Machine-learning estimates, not calculations

Q: What does estimated r2SCAN+rVV10 give for cubic LaPd3(100)/rhombohedral Bi(01-15)?
A: The interfacial work of separation is 2.02 J/m2.